Rough figures, taken from calculations and perturbed at random.

For an In-on-Hf substitution (In(Hf)) in monoclinic hafnium oxide (remark: the host may rearrange around In_Hf(+1)), the approximate DFT-HSE06 transition level above valence band (+1/0) is 0.4 eV.
The segregation energy (from the interior of Si) for As_Si at the GaP/Si(001) heterointerface (at a coverage of 1.69 × 10¹⁴ atoms cm⁻²), according to approximate DFT-HSE06, is -0.12 eV.
Estimated segregation energy from the bulk for S for Si in plane 1 (site 3, with 6 Ti and 2 Si as neighbours) at a contact of amorphous Ti0.50Si0.50 on Si, sample 11 (approximate r²SCAN (VASP, relaxed)): -2.77 eV.
For the electron barrier from the first layer into the second for CdSe0.25Te0.75/InAs0.1875Sb0.8125 on a (110) CdSe0.25Te0.75 substrate (remark: a layer has next to no gap; this method failed a lab check: barrier for electrons), the approximate HSE06 with spin–orbit coupling value is -0.17 eV.
The approximate DFT-r2SCAN prediction for the free energy of segregation to grain boundaries of Sr in hcp Co at 800 K is about -1.82 eV.
Here the unrelaxed work of separation for monolayer ZrS2 on TiN(110) is given by approximate r²SCAN+rVV10 as 1.25 J/m².
The predicted binding energy (positive if they attract) (Fermi level at the valence band's top) for a vacancy of O next to a vacancy of Si in Si2N2O (Cmc21) (remark: the host may rearrange around v_O–v_Si(+2); a lower state of v_O–v_Si(+2) may be missing; a lower state of v_Si(+1) may be missing; v_Si can rearrange into a lower defect), using approximate DFT-HSE06, is 3.0 eV.
Turning to a vacancy–N defect pair (Vac(Ga)–N(O)) in monoclinic gallium oxide (remark: N_O–v_Ga can rearrange into a lower defect), the approximate DFT-HSE06 transition level above valence band (+4/+3) amounts to about 1.1 eV.
Note on ruthenium in hexagonal close-packed cobalt at 450 K: free energy of segregation to grain boundaries with approximate DFT-r2SCAN is -0.4 eV.
Evaluating the metastable transition level below conduction band (-2/-3) for Ta on Zr's site next to a vacancy of O in monoclinic ZrO2 (P21/c) with approximate DFT-HSE06 gives -0.33 eV.
The approximate DFT-HSE06 transition level above valence band (+5/+4) for a N-on-O substitution (N(O)) in zircon-type ZrSiO4 (remark: N_O(+5) can rearrange into a lower defect; N_O(+5) may not be converged; the host may rearrange around N_O(+4); the host may rearrange around N_O(+5)) is about 0.7 eV.
